- AlGaN2(0001)–TiIr interface: ML-r2SCAN with HSE06 band edges (remark: this method failed a lab check) electron barrier height 1.54 eV
- Si(110)–Ta2C interface, with segregated As: ML-r2SCAN with HSE06 band edges (remark: this method failed a lab check) electron barrier height 0.22 eV
- diamond(100)–V5Si3 interface: ML-r2SCAN with HSE06 band edges (remark: this method failed a lab check) electron barrier height 3.97 eV
- TaGe2 on AlN(10-10): ML-r2SCAN with HSE06 band edges (remark: this method failed a lab check) electron barrier height 2.36 eV
- CdSe(10-10)–RhBi interface: ML-r2SCAN with HSE06 band edges (remark: this method failed a lab check) electron barrier height 0.06 eV
- Ge(100)–ErS interface: ML-r2SCAN with HSE06 band edges (remark: this method failed a lab check; 4f levels left out) electron barrier height 0.64 eV
- VPt3 on SiGe(001): ML-r2SCAN with HSE06 band edges (remark: this method failed a lab check) electron barrier height 0.80 eV
- InAlAs2(110)–VCoSi interface: ML-r2SCAN with HSE06 band edges (remark: this method failed a lab check) electron barrier height 0.45 eV
- Si(110)–NbAl3 interface: ML-r2SCAN with HSE06 band edges (remark: this method failed a lab check) electron barrier height 0.43 eV
- SiGe(110)–LaPd3 interface: ML-r2SCAN with HSE06 band edges (remark: this method failed a lab check) electron barrier height 0.75 eV
- O-terminated diamond(110)–Mg5Ga2 interface: ML-r2SCAN with HSE06 band edges (remark: this method failed a lab check) electron barrier height 3.54 eV
- Ge(110)–Pd interface: ML-r2SCAN with HSE06 band edges (remark: this method failed a lab check) electron barrier height 0.65 eV
- ZnO(10-10)–ScPd interface: ML-r2SCAN with HSE06 band edges (remark: this method failed a lab check) electron barrier height -0.28 eV
- InAs(110)–TiSb interface: ML-r2SCAN with HSE06 band edges (remark: this method failed a lab check) electron barrier height -0.55 eV
- AlGaN2(0001)–ZrW2 interface: ML-r2SCAN with HSE06 band edges (remark: this method failed a lab check) electron barrier height 1.10 eV
- AlGaN2(0001)–V2AlC interface: ML-r2SCAN with HSE06 band edges (remark: this method failed a lab check) electron barrier height 1.35 eV